Predictions of a model fitted to DFT for real and hypothetical materials

According to ML-r²SCAN+rVV10, Al2B2PtO7 (Pc) (at 300 K) has a v$_{median}$ of heat-carrying phonons of 3.55 km s⁻¹.

According to ML-r²SCAN+U, Ca2 Mn1 O6 W1 (R3) has a Curie-Weiss temperature θ$_{CW}$ of -27 K.

At the ML-r²SCAN+rVV10 shifted to the HSE06 gap level, MnTl$_{3}$As$_{3}$PO$_{12}$ (P6$_{3}$22, #182) shows a predicted absorption threshold measured from the band-gap energy of 0.204 eV.

At the ML-r²SCAN+rVV10 shifted to the HSE06 gap level, K4CuNaP2 (C2/m) shows a birefringence (λ = 589 nm) of 0.83.

At the ML-r2SCAN level, Sr9Ca4La3Sc12Rh4 (P-3m1) shows a T$_{Debye}$ of 185 K.

At the ML-r2SCAN level, CrTe2Ir2RuPb16 (P-3m1) shows an elastic modulus (E) of 58 GPa.

At the ML-r²SCAN shifted to the HSE06 gap level, HfMo2O8 (C2/c) shows an Abbe number (ν$_{d}$) of 24.8.

At the ML-r²SCAN+rVV10 level, glassy Te$_{0.56}$Nb$_{0.29}$Sn$_{0.15}$ (remark: a learned potential made the glass) shows an average bond length of 2.798 Å.

According to ML-r2SCAN, Y$_{3}$ONTe$_{2}$ (C2/m, #12) (at 300 K) has a lattice heat diffusivity of 2.06 mm²/s.

At the ML-r²SCAN+rVV10 level, Y$_{6}$BiP$_{4}$ (Cmcm, #63) shows a SOC-corrected cohesive energy of 5.44 eV/atom.

At the ML-r2SCAN level, Cs$_{3}$GaO$_{3}$ (P2$_{1}$/c, #14) shows a vibrational contribution to the free energy at 1000 K of -419 meV/atom.

At the ML-r²SCAN+U level, SiW$_{2}$O$_{6}$ (C2/m, #12) shows a C66 of 127.2 GPa.